Estimated by a model fitted to DFT

[ML-predicted HSE06] Al2O3, interstitial Co atom [0], corundum: activation energy for migration = 1.72 eV
[ML-r2SCAN] CdTe (F-43m), migration of interstitial Nb, zinc-blende, charge +1: kinetic barrier to long-range diffusion = 0.96 eV
[ML-r2SCAN] HfO2, Lu_Hf bound to a nearest-neighbour Hf vacancy, q = -5, monoclinic: diffusion barrier = 2.88 eV
[ML-HSE06] SiC, Lu atom at an interstitial site in charge state +3, 4H: long-range migration barrier = 2.38 eV
[ML-HSE06] ZnTe (F-43m), substitutional Si on the Zn sublattice diffusing with a Zn vacancy carrying total charge -2, zinc-blende: hopping barrier for long-range diffusion = 1.77 eV
[surrogate r2SCAN] ZnO (P63mc), Ti migration by the interstitial mechanism, wurtzite, charge +1: hopping barrier for long-range diffusion = 1.06 eV
[ML-r2SCAN] WC-type TaN, Ag on N moving with a neighbouring V_N: diffusion barrier = 4.73 eV
[surrogate r2SCAN] La2O3 (P-3m1), P in interstitial configuration, q = +3, hexagonal: diffusion barrier = 1.88 eV
[estimated r2SCAN] Hf0.5Zr0.5O2 in hafnia's polar orthorhombic form, with Hf and Zr in alternate (001) planes, +3 state of the As interstitial: migration barrier = 1.98 eV
[surrogate r2SCAN] GaN (P63mc), Cu_int^+2, wurtzite: migration barrier = 0.83 eV
[surrogate r2SCAN] zinc-blende GaSb, Co interstitial [+1]: diffusion barrier = 0.45 eV
[ML-estimated r2SCAN] Ge (Fd-3m), interstitial Ta atom with charge +1, diamond-cubic: migration barrier = 1.54 eV
[ML-r2SCAN] Co (P63/mmc), vacancy-mediated N diffusion, hcp, on Co's site, paired with a vacancy of Co: activation energy for migration = 0.94 eV
[ML-predicted r2SCAN] YOF (R-3m), Hf migration by the interstitial mechanism, rhombohedral, charge +4: kinetic barrier to long-range diffusion = 2.38 eV
[estimated HSE06] GaP (F-43m), -2 state of Te_P–V_P pair, zinc-blende: diffusion barrier = 3.36 eV
[ML-predicted r2SCAN] Ga2O3 (C2/m), C in interstitial configuration [-2], β-phase: long-range migration barrier = 1.48 eV
[ML-r2SCAN] In2O3 (Ia-3), mobile interstitial C, q = +4, bixbyite: migration barrier = 1.77 eV
[ML-HSE06] MgO (Fm-3m), Na_Mg–V_Mg pair [-3], rock-salt: migration barrier = 2.01 eV
[surrogate r2SCAN] TiN, vacancy-mediated Ba_Ti (V_Ti partner), rock-salt: long-range migration barrier = 4.4 eV
[ML-r2SCAN] ZrO2 (P42/nmc), interstitial W carrying total charge +2, tetragonal: rate-limiting migration barrier = 2.16 eV
[estimated r2SCAN] Cu2O (Pn-3m), interstitial Si diffusion, cuprite, charge +4: energy barrier for diffusion (excluding formation) = 1.08 eV
[surrogate HSE06] C (Fd-3m), +2 state of Cr_i, diamond-cubic: rate-limiting migration barrier = 2.33 eV
[ML-estimated r2SCAN] Si, As(i) with charge +3, diamond-cubic: hopping barrier for long-range diffusion = 1.32 eV
[estimated r2SCAN] CaF2 (Fm-3m), diffusing Be interstitials with charge 0, fluorite-type: energy barrier for diffusion (excluding formation) = 0.83 eV
[ML-r2SCAN] ZnS (F-43m), interstitially diffusing Sn, q = 0, zinc-blende: rate-limiting migration barrier = 0.83 eV
[surrogate r2SCAN] GeO2 (P42/mnm), H migration by the interstitial mechanism, rutile, charge -1: migration barrier = 0.66 eV
[surrogate HSE06] InGaAs2, diffusing Zn interstitials with charge 0, ordered zinc-blende: diffusion barrier = 0.52 eV
[estimated r2SCAN] SnO2 (P42/mnm), Mo interstitial with charge +2, rutile: energy barrier for diffusion (excluding formation) = 1.3 eV
[estimated HSE06] ZrSiO4 (I41/amd), diffusing Cl interstitials carrying total charge +3, zircon-type: migration barrier = 0.8 eV
[ML-estimated r2SCAN] ZnSe (F-43m), migration of interstitial Pd, zinc-blende, charge +2: migration energy = 0.65 eV
[surrogate r2SCAN] AlN (P63mc), Bi migration by the interstitial mechanism, wurtzite, charge +1: migration enthalpy = 1.38 eV
[estimated r2SCAN] AlAs, Ta interstitial with charge 0, zinc-blende: migration barrier = 1.72 eV